Properties predicted by machine learning for real and hypothetical materials:

Crystal  Symmetry  Case  Theory  Remark  Result
tetragonal Li2MnGeSe4  I-4  -  ML-HSE06, on the structure from r2SCAN  -  high-frequency dielectric constant 5.09
a-La0.8Hf0.2O1.6 on top of GaN  -  -  ML-r2SCAN with hybrid band edges  a learned potential made the glass; this method failed a lab check  ΔE_c (insulator relative to the semiconductor) 1.79 eV
aluminum  -  Ti in dilute solid solution  ML-r²SCAN  -  solution energy referenced to the solute's elemental chemical potential -1.15 eV
glassy ZrBP (atomic ratio Zr:B:P = 50:14:36)  -  -  ML-r²SCAN  a learned potential made the glass  ρ 5.51 g/cm3
amorphous Ti44Sb40La16 oxide  -  -  ML-r²SCAN  a learned potential made the glass  static relative permittivity ε_r 20.8
tetragonal aluminum monotelluride  P4/mbm  -  ML-r²SCAN  -  predicted energy gap 1.08 eV
CsAs2S3  Pmmn  at 300 K  ML-r2SCAN+rVV10  -  phonon thermal conductivity of the isotopically pure crystal 0.60 W/(m·K)
a-Mg0.7Hf0.3O1.3 on top of InGaAs2  -  -  ML-r2SCAN with hybrid band edges  a learned potential made the glass; this method failed a lab check  ΔE_c (insulator relative to the semiconductor) 2.67 eV